monolayer zirconium triselenide in contact with tantalum nitride (110) was studied in ML-r2SCAN+rVV10 with HSE06 band edges (remark: this method failed a lab check), where its electron injection barrier equals 0.09 eV. Within ML-r2SCAN with HSE06's shift, a-Si0.59B0.41O0.1N1.13 (remark: a learned potential made the glass; this method failed a lab check) is found to have a predicted Tauc gap energy E_T of 4.32 eV. Within ML-r2SCAN with HSE06 band edges, Nb_Si in wurtzite-stannite Cu2ZnSiSe4 (remark: further charges may be stable) is found to have an acceptor ionization energy (-1/0) of 1.39 eV. Ba2ZrSnAs3 [P63/mmc, hexagonal] was studied in ML-HSE06, where its predicted energy band gap equals 0.00 eV. Within ML-r²SCAN, Ca2ZnIn3 [Cm, monoclinic] is found to have a room-temperature resistivity of 25.9 μΩ-cm. cubic cadmium selenide (100) covered by cubic barium telluride (100) was studied in ML-r2SCAN+rVV10 (remark: this method failed a lab check), where its work of separation W_sep equals 0.66 J m-2. A (001)-oriented surface of TmY2 [Imma, orthorhombic] was studied in ML-r²SCAN, where its surface energy per unit area equals 1.08 J m-2. Within ML-r²SCAN, Hf2MoSi2 [P4/mbm] is found to have an incompressibility of 183 GPa. Cd24Mn7CoO32 [Cm, monoclinic] was studied in ML-r²SCAN, where its shear modulus equals 22.7 GPa. Within ML-r2SCAN+U, CuNi2O3 [C2/m] is found to have an orientation-averaged linear expansion coefficient α(300 K) of 9.6 ×10⁻⁶ K⁻¹. Within ML-r²SCAN, Zr2InGa2 [P4/mbm] is found to have a shear modulus of 67 GPa. Hf on c-BN(110) was studied in ML-r²SCAN, where its interface energy equals 1.33 J m-2. Within ML-r2SCAN with HSE06 band edges, HfSn in contact with gallium nitride (10-10) (remark: this method failed a lab check) is found to have an electron injection barrier of 0.51 eV. The (0001) surface of PdPt [P3m1] was studied in ML-r²SCAN, where its surface energy per unit area equals 1.65 J m-2. Within ML-r²SCAN, Mg3TiZn8 [R3m, rhombohedral] is found to have a plasma frequency ω_p of 3.73 eV. CoNiSi2 [Pmn21, orthorhombic] was studied in ML-r²SCAN, where its predicted energy band gap equals 0.00 eV.